Estimated by a model fitted to DFT

| Compound | Theory | Remark | Result |
|---|---|---|---|
| γ′-Cu3Al(001) on orthorhombic BaBr2(001) | ML-predicted r²SCAN+rVV10 | this method failed a lab check: work of separation | work of interfacial separation 0.59 J/m^2 |
| orthorhombic OsP2(101) on orthorhombic PbZrO3(001) | ML-predicted r²SCAN+rVV10 | - | work of interfacial separation 1.44 J/m^2 |
| α-MoGe2(001) on fcc Pd(111) | ML-predicted r²SCAN+rVV10 | - | work of interfacial separation 3.85 J/m^2 |
| P42/nmc ZrO2(101) on Pnnm OsAs2(010) | ML-predicted r²SCAN+rVV10 | - | work of interfacial separation 0.73 J/m^2 |
| bcc Cs(100) on cubic CsBr(110) | ML-predicted r²SCAN+rVV10 | this method failed a lab check: work of separation | work of interfacial separation 0.25 J/m^2 |
| Ga(010) bonded to IrO2(100) (rutile structure) | ML-predicted r²SCAN+rVV10 | this method has passed no lab check, and failed one on pairs that react | work of separation (WoS) 3.31 J/m^2 |
| NaCl-type ThGe(100) on cubic GaN(100) | ML-predicted r²SCAN+rVV10 | this method failed a lab check: work of separation | work of interfacial separation 3.69 J/m^2 |
| cubic Na2S(111) on hexagonal PrBr3(10-10) | ML-predicted r²SCAN+rVV10 | - | work of interfacial separation 0.24 J/m^2 |
| cubic Fe3O4(100) on rhombohedral KSmS2(10-14) | ML-predicted r²SCAN+rVV10 | this method failed a lab check: work of separation | work of interfacial separation 1.03 J/m^2 |
| monoclinic Pt3Si(11-1) on orthorhombic Ca2SnO4(010) | ML-predicted r²SCAN+rVV10 | this method failed a lab check: work of separation | work of interfacial separation 2.11 J/m^2 |
| Imma BaAg2(011) on P4/nmm HfSiS(001) | ML-predicted r²SCAN+rVV10 | - | work of interfacial separation 0.81 J/m^2 |
| Pm-3m Ni3Si(110) on Pm-3n Mo3Ge(100) | ML-predicted r²SCAN+rVV10 | - | work of interfacial separation 5.04 J/m^2 |
| P63/mmc Pt2B(0001) on I4/mmm Bi2O2Se(103) | ML-predicted r²SCAN+rVV10 | this method failed a lab check: work of separation | work of interfacial separation 1.51 J/m^2 |
| perovskite NdScO3(001) on rhombohedral CaCN2(11-20) | ML-predicted r²SCAN+rVV10 | - | work of interfacial separation 1.38 J/m^2 |
| tetragonal NbAs(101) on Td-WTe2(001) | ML-predicted r²SCAN+rVV10 | - | work of interfacial separation 0.84 J/m^2 |
| tetragonal FePt(001) on half-Heusler LiAlSi(100) | ML-predicted r²SCAN+rVV10 | this method failed a lab check: work of separation | work of interfacial separation 4.01 J/m^2 |
| cubic TaC(100) on orthorhombic BaCl2(100) | ML-predicted r²SCAN+rVV10 | this method failed a lab check: work of separation | work of interfacial separation 0.56 J/m^2 |
| D03 Fe3Si(110) on rhombohedral ZnSnF6(01-12) | ML-predicted r²SCAN+rVV10 | this method failed a lab check: work of separation | work of interfacial separation 0.61 J/m^2 |
| cubic AlP(111)A on ε-GaSe(0001) | ML-predicted r²SCAN+rVV10 | - | work of interfacial separation 0.4 J/m^2 |
| pyrochlore Bi2Ir2O7(111) on trigonal SnS2(0001) | ML-predicted r²SCAN+rVV10 | this method failed a lab check: work of separation | work of interfacial separation 1.03 J/m^2 |
| P4/mmm TiAl(110) on P-4m2 AlInP2(112) [zincblende (110)] | ML-predicted r²SCAN+rVV10 | this method failed a lab check: work of separation | work of interfacial separation 1.88 J/m^2 |
| hcp Os(10-11) on orthorhombic Pd7Se4(010) | ML-predicted r²SCAN+rVV10 | - | work of interfacial separation 3.49 J/m^2 |
| P6/mmm LaGa2(10-12) on Im-3m W(100) | ML-predicted r²SCAN+rVV10 | - | work of interfacial separation 4 J/m^2 |
| TiSi2(021) [Cmcm] on fluorite CaF2(110) | ML-predicted r²SCAN+rVV10 | this method failed a lab check: work of separation | work of interfacial separation 0.39 J/m^2 |